Surrogate-model predictions

Si (Fd-3m), Br migration by the interstitial mechanism, diamond-cubic, charge +3 / estimated r²SCAN / migration barrier: 1.96 eV
bixbyite indium(III) oxide (Ia$\bar{3}$), complex of an O-site vacancy and the C interstitial / ML-estimated HSE / pair binding energy (positive means attraction) for V$_{\mathrm{O}}^{••}$ + C$_{\mathrm{i}}^{••••}$ ⇌ (V$_{\mathrm{O}}$–C$_{\mathrm{i}}$)$^{••••••}$: -2.34 eV
θ-Al2O3 (C2/m), vacancy of Al next to a vacancy of Al / ML-predicted HSE (remark: shallow levels aren't counted) / (1+/0) CTL above the VBM: 0.58 eV
zircon-type hafnium orthosilicate, complex of a P substitutional on Si and the N interstitial / ML-HSE / pair binding energy (positive means attraction) for neutral pair from neutral constituents: 4.28 eV
alpha-quartz silicon dioxide, complex of the Cu interstitial and the F interstitial / estimated HSE (remark: shallow levels aren't counted) / (0/2−) CTL above the VBM: 6.74 eV
hexagonal lanthana, complex of a Cl substitutional on O and the F interstitial / ML-HSE (remark: shallow levels aren't counted) / (2+/0) CTL above the VBM: 1.08 eV
antiferrodistortive STO, complex of a Zn substitutional on Sr and the Li interstitial / ML-predicted HSE / pair binding energy (positive means attraction) for Zn$_{\mathrm{Sr}}^{•}$ + Li$_{\mathrm{i}}^{•}$ ⇌ (Zn$_{\mathrm{Sr}}$–Li$_{\mathrm{i}}$)$^{••}$: 0.41 eV
aluminum nitride (AlN), complex of a Fe substitutional on Al and a Fe substitutional on Al / ML-predicted HSE / pair binding energy (positive means attraction) for neutral pair from neutral constituents: 0.2 eV
ferroelectric orthorhombic hafnia, complex of a Be substitutional on Hf and a Hf-site vacancy / ML-HSE (remark: shallow levels aren't counted) / (2−/4−) CTL above the VBM: 2.16 eV
C (Fd-3m), N on C's site next to O on C's site / surrogate HSE (remark: shallow levels aren't counted) / (0/1−) CTL above the VBM: 3.42 eV
4H-SiC (P63mc), As on Si's site next to interstitial Mn / ML-HSE / pair binding energy (positive means attraction) for As$_{\mathrm{Si}}^{•}$ + Mn$_{\mathrm{i}}^{×}$ ⇌ (As$_{\mathrm{Si}}$–Mn$_{\mathrm{i}}$)$^{•}$: 0.13 eV
gallium antimonide (GaSb), complex of a F substitutional on Sb and the Cr interstitial / surrogate HSE / pair binding energy (positive means attraction) for neutral pair from neutral constituents: 1.24 eV
beta-gallium(III) oxide, complex of a B substitutional on Ga and a B substitutional on Ga / surrogate HSE (remark: shallow levels aren't counted) / (1+/0) CTL above the VBM: 0.94 eV
wurtzite beryllia (P6$_{3}$mc), Mo diffusing interstitially, 1+ charge state / estimated HSE / migration barrier: 2.06 eV
2H-WSe2 (P63/mmc), Lu on W's site next to P on Se's site / ML-predicted HSE (remark: shallow levels aren't counted) / (0/1−) CTL above the VBM: 0.66 eV
2H-tungsten disulphide (P6$_{3}$/mmc), complex of a Fe substitutional on W and a N substitutional on S / ML-estimated HSE / pair binding energy (positive means attraction) for Fermi energy at the conduction band edge: -1.09 eV
gallium(III) nitride (GaN), complex of a S substitutional on N and the Li interstitial / ML-HSE / pair binding energy (positive means attraction) for neutral pair from neutral constituents: -0.42 eV
indium(III) phosphide (InP), complex of a B substitutional on In and a N substitutional on P / ML-estimated HSE / pair binding energy (positive means attraction) for B$_{\mathrm{In}}^{×}$ + N$_{\mathrm{P}}^{×}$ ⇌ (B$_{\mathrm{In}}$–N$_{\mathrm{P}}$)$^{×}$: -0.3 eV
monoclinic ZrO2 (P21/c), interstitial F next to interstitial Mn / surrogate HSE / pair binding energy (positive means attraction) for neutral pair from neutral constituents: 2.72 eV
gallium(III) arsenide (GaAs), complex of a Ta substitutional on Ga and the Mn interstitial / ML-predicted HSE / pair binding energy (positive means attraction) for Fermi energy at the conduction band edge: 0.56 eV
β-silicon nitride, complex of a Mg substitutional on Si and the Na interstitial / surrogate HSE (remark: shallow levels aren't counted) / (1+/0) CTL above the VBM: 0.1 eV
C-type yttria, complex of a Cd substitutional on Y and a Ge substitutional on Y / ML-predicted HSE (remark: shallow levels aren't counted) / (1+/0) CTL below the CBM: 4.68 eV
gallium(III) phosphide (GaP), complex of a Cd substitutional on Ga and an In substitutional on Ga / ML-estimated HSE / pair binding energy (positive means attraction) for Cd$_{\mathrm{Ga}}$′ + In$_{\mathrm{Ga}}^{×}$ ⇌ (Cd$_{\mathrm{Ga}}$–In$_{\mathrm{Ga}}$)′: -0.01 eV
quartz-type germania, complex of a Be substitutional on Ge and an Y substitutional on Ge / ML-estimated HSE (remark: shallow levels aren't counted) / (2−/3−) CTL above the VBM: 4.23 eV
h-boron nitride (P6$_{3}$/mmc), complex of a Be substitutional on B and an In substitutional on B / surrogate HSE / pair binding energy (positive means attraction) for Be$_{\mathrm{B}}^{×}$ + In$_{\mathrm{B}}^{•}$ ⇌ (Be$_{\mathrm{B}}$–In$_{\mathrm{B}}$)$^{•}$: 1.29 eV
diamond-cubic Ge (Fd-3m), interstitial Cl next to interstitial Mn / surrogate HSE (remark: shallow levels aren't counted) / (1+/0) CTL above the VBM: 0.46 eV
rutile stannic oxide (P4$_{2}$/mnm), As diffusing interstitially, 1- charge state / surrogate HSE / migration barrier: 0.77 eV
sinoite (disilicon dinitride oxide), complex of a N-on-Si antisite defect and a Sc substitutional on Si / ML-estimated HSE / pair binding energy (positive means attraction) for N$_{\mathrm{Si}}^{•}$ + Sc$_{\mathrm{Si}}^{×}$ ⇌ (N$_{\mathrm{Si}}$–Sc$_{\mathrm{Si}}$)$^{•}$: 1.19 eV
IGZO (InGaZnO$_{4}$) (P2/m), complex of a B substitutional on Zn and a Fe substitutional on In, compositionally ordered alloy / ML-estimated HSE / pair binding energy (positive means attraction) for B$_{\mathrm{Zn}}^{•}$ + Fe$_{\mathrm{In}}^{×}$ ⇌ (B$_{\mathrm{Zn}}$–Fe$_{\mathrm{In}}$)$^{•}$: 0.02 eV
aluminum arsenide (AlAs), complex of a Si substitutional on Al and the vanadium interstitial / estimated HSE (remark: shallow levels aren't counted) / (1+/0) CTL below the CBM: 0.26 eV
Cu (Fm-3m), N migration by the vacancy mechanism, fcc, on Cu's site, paired with a vacancy of Cu / estimated r²SCAN / migration barrier: 0.94 eV
rhombohedral yttrium oxyfluoride (R$\bar{3}$m), vanadium diffusing interstitially, 3+ charge state / ML-r²SCAN / migration barrier: 1.92 eV